Estimated by a model fitted to DFT

When the F_C-Mg_Si pair in 4H-SiC is calculated with ML-HSE06, the binding energy (positive if they attract) (F_C(+1) + Mg_Si(-2) → F_C–Mg_Si(-1)) is 2.83 eV.
We ran ML-predicted HSE06 on a complex of substitutional Mg on the Hf sublattice and a K atom at an interstitial site in monoclinic HfO2 (remark: shallow levels aren't counted) and found that its energy of the +1/-1 transition above the valence band top is 1.05 eV.
When C substituting for O next to Fe occupying one Al site in α-Al2O3 is calculated with ML-estimated HSE06, the energy gain upon C_O(-1) + Fe_Al(0) → C_O–Fe_Al(-1) is 1.28 eV.
When Ta on Si's site next to interstitial Fe in silicon is calculated with ML-estimated HSE06 (remark: shallow levels aren't counted), the thermodynamic charge transition level (+1/0) from the valence band is 0.97 eV.